Estimates only: a machine-learned model predicted what each named method would give, and no value below is a calculation or measurement. Some random noise has been added.

Note that the surrogate HSE06 E_b for neutral defects (positive means attraction) for a titanium–titanium defect pair (Ti_Si–Ti_Si) in diamond cubic silicon (Fd-3m, cubic) is about 1.93 eV.
Property: binding energy Eb for neutral pair from neutral constituents (energy cost of separating the pair); system: an Y–Se defect pair (Y_Si–Se_Si) in diamond cubic silicon; surrogate HSE06 value: 2.43 eV.
Next is the arsenic–scandium complex (As$_{\mathrm{Ge}}$–Sc$_{\mathrm{Si}}$) in zinc-blende Si$_{0.5}$Ge$_{0.5}$ (ordered alloy), where surrogate HSE06 puts the binding energy E$_{b}$ (energy cost of separating the pair) for neutral pair from neutral constituents at about 2.2 eV.
Within the surrogate HSE06 approximation, the binding energy of the complex (> 0 is attractive) for neutral defects for a S–Re defect pair (S_Si–Re_Si) in zinc blende SiGe (compositionally ordered alloy) takes the value 1.49 eV.
Turning to Ni on Ge's site next to vanadium on Ge's site in zinc-blende SiGe (F-43m, an ordered alloy), the surrogate HSE06 binding energy (neutral pair from neutral constituents, positive = bound) amounts to about 1.1 eV.
For the Fe_i–Na_Ge complex in germanium (Ge), surrogate HSE06 gives the binding energy of the complex for neutral pair from neutral constituents (positive means attraction) as about 2.12 eV.
This section concerns an interstitial H atom held at the CV cluster in diamond cubic silicon, whose incremental binding energy (separate cluster and interstitial minus the combined complex, all neutral) in surrogate HSE06 is about 3.1 eV.
The surrogate HSE06 functional places the binding energy of the complex for neutral defects (positive means attraction) for the complex formed by substitutional beryllium and substitutional tantalum (Be_{Si}–Ta_{Si}) in Si-I at 2.1 eV.
For the Sn2AlV cluster in diamond cubic Si (Fd-3m), the surrogate HSE06 vacancy-dopant cluster binding energy (amount by which the neutral cluster lies below all its isolated neutral parts) is 2.8 eV.
In surrogate HSE06, the association energy (neutral defects, isolated defects minus complex) associated with the Hfᵢ-Clᵢ complex in silicon-I is 0.95 eV.
With exchange and correlation described by surrogate HSE06, the E$_{bind}$ (neutral defects, positive if bound) for a Sc-for-Ge substitution adjacent to a Cr-for-Ge substitution in zinc-blende SiGe (alloy in an ordered configuration) is 0.8 eV.
Based on surrogate HSE06, the binding energy for neutral pair from neutral constituents (positive = bound) for Fe at a substitutional site neighboring vanadium in an interstitial position in Si-I is estimated at 2.3 eV.
Applied to the Fe interstitial trapped by a monovacancy with two Al substituted in its first shell in diamond-cubic Ge (Fd-3m), surrogate HSE06 gives the sequential binding energy (energy with which the preformed neutral cluster holds one further neutral interstitial) as 2.6 eV.
Surrogate HSE06 puts the binding energy of the added interstitial for H at an interstitial site bound to the vacancy-dopant cluster Al4V in diamond cubic elemental silicon (Fd-3m) (remark: all defects neutral) at 1.4 eV.
For the C interstitial paired with Ni at a substitutional site in diamond-cubic germanium, the association energy for neutral defects (isolated defects minus complex) at the surrogate HSE06 level of theory is 1.84 eV.
With surrogate HSE06, the binding energy of the complex (> 0 is attractive) for neutral pair from neutral constituents for Hf on Si's site next to interstitial N in diamond cubic Si (Fd-3m) is 2.2 eV.
